Q: What does ML-r2SCAN give for AgSi₂ (I4/mmm)?
A: The reflectance (450 nm) is 60.6 %.

Task: estimate the ML-r2SCAN+rVV10 result for La18Bi9Sb17Se3S18 (P-42m).
Answer: reflectance (450 nm) 38.4 %

Q: What does ML-r2SCAN give for La₂Ca₅ (R3̄m)?
A: The reflectance (450 nm) is 60.9 %.

Q: What does ML-r2SCAN give for HfAu₅Ge₆ (Cmmm)?
A: The reflectance (450 nm) is 65.6 %.

Task: estimate the ML-r2SCAN result for Cu2Au3Zn7 (P2/m).
Answer: reflectance (450 nm) 67.6 %

Task: estimate the ML-r2SCAN result for Mg₄Ga₁₂CuAg₃ (Cmcm).
Answer: reflectance (450 nm) 77.4 %

Task: estimate the ML-r2SCAN result for Ba₃Ca₆AlGe₂ (P4mm).
Answer: reflectance (450 nm) 43.4 %

Task: estimate the ML-r2SCAN result for V₃Rh₅ (P6̄2m).
Answer: reflectance (450 nm) 66.0 %

Task: estimate the ML-r2SCAN result for U₂InSe (Imm2).
Answer: reflectance (450 nm) 46.2 %

Q: What does ML-r2SCAN give for Te₂NiPd₃Al₂ (P3m1)?
A: The reflectance (450 nm) is 42.5 %.

Q: What does ML-r2SCAN+rVV10 give for Y₅NiAu₄ (I4/mmm)?
A: The reflectance (450 nm) is 33.9 %.

Q: What does ML-r2SCAN give for Al2Zn4Ga3Pt3 (P-43m)?
A: The reflectance (450 nm) is 45.1 %.

Q: What does ML-r2SCAN give for SrRh2ZnSi (P4/nmm)?
A: The reflectance (450 nm) is 53.2 %.

Task: estimate the ML-r2SCAN result for Y5GaSiS3 (P-31m).
Answer: reflectance (450 nm) 33.2 %

Task: estimate the ML-r2SCAN result for Sr₂ZrIn (P4̄m2).
Answer: reflectance (450 nm) 48.2 %

Q: What does ML-r2SCAN give for Li₄EuTi₁₀In₃Rh₈ (I4̄m2)?
A: The reflectance (450 nm) is 52.7 %.

Q: What does ML-r2SCAN+rVV10 give for BaRhScAs₂ (P4/nmm)?
A: The reflectance (450 nm) is 37.1 %.

Task: estimate the ML-r2SCAN+rVV10 result for BaTeSe (P4mm).
Answer: reflectance (450 nm) 18.0 %

Q: What does ML-r2SCAN give for BaIr2BBi (I4mm)?
A: The reflectance (450 nm) is 40.3 %.

Task: estimate the ML-r2SCAN result for SrHfAl₂Ge₃ (Fm3̄m).
Answer: reflectance (450 nm) 48.4 %

Task: estimate the ML-r2SCAN result for LaRu₂Ga₃ (Cmcm).
Answer: reflectance (450 nm) 41.1 %

Q: What does ML-r2SCAN+rVV10 give for Zr₄BN₃ (Pm3̄m)?
A: The reflectance (450 nm) is 37.2 %.

Task: estimate the ML-r2SCAN result for Sr2Ni3IrAs4 (P4/mmm).
Answer: reflectance (450 nm) 35.4 %

Q: What does ML-r2SCAN give for ordered Mg₁.₅Zn₀.₅Ga (Cmmm)?
A: The reflectance (450 nm) is 77.6 %.

Q: What does ML-r2SCAN give for Rh₁₄AlSn (P4/mmm)?
A: The reflectance (450 nm) is 70.7 %.

Q: What does ML-r2SCAN give for Ti₂Hf₆Mo (P1̄)?
A: The reflectance (450 nm) is 53.1 %.

Task: estimate the ML-r2SCAN result for CaAgIn3 (Cm).
Answer: reflectance (450 nm) 65.1 %

Task: estimate the ML-r2SCAN result for CuIn₅ (I4/mcm).
Answer: reflectance (450 nm) 86.9 %

Task: estimate the ML-r2SCAN result for CaZn₂Si₂ (C2/m).
Answer: reflectance (450 nm) 55.5 %

Task: estimate the ML-r2SCAN+rVV10 result for Mg2Ir5Pd5Se2 (P4/mmm).
Answer: reflectance (450 nm) 57.6 %

Q: What does ML-r2SCAN give for Ba2Hf6ZnGa (C2/m)?
A: The reflectance (450 nm) is 51.4 %.

Task: estimate the ML-r2SCAN result for Y₃Mg₂PdIr₂Al (Amm2).
Answer: reflectance (450 nm) 54.0 %